Estimates for ideal, clean interfaces

| Formula | Method | Remark | Work of separation per unit area [J m-2] |
|---|---|---|---|
| tetragonal TeO$_{2}$ (110) covered by hexagonal MnTe (10$\bar{1}$2) | ML-r2SCAN+rVV10 | - | 0.8 |
| Fm-3m Au(100) on P213 RhSi(110) | ML-r2SCAN+rVV10 | - | 2.6 |
| P4/mbm Hf3Si2(110) on Pnma Co2Si(001) | ML-r2SCAN+rVV10 | - | 4.9 |
| Fm-3m PrH2(110) on P63/mmc Ti2AlC(0001) | ML-r2SCAN+rVV10 | - | 2.3 |
| monoclinic GdNbO$_{4}$ (110) covered by trigonal HfSe$_{2}$ (0001) | ML-r2SCAN+rVV10 | - | 0.4 |
| cubic Pt (110) covered by trigonal Ti$_{2}$O (0001) | ML-r2SCAN+rVV10 | - | 6.6 |
| tetragonal CdZnTe$_{2}$ (001) [zincblende (100)] covered by cubic Na (100) | ML-r2SCAN+rVV10 | this method failed a lab check: work of separation | 0.8 |
| orthorhombic PtGeSe (010) covered by cubic TiC (100) | ML-r2SCAN+rVV10 | this method failed a lab check: work of separation | 0.8 |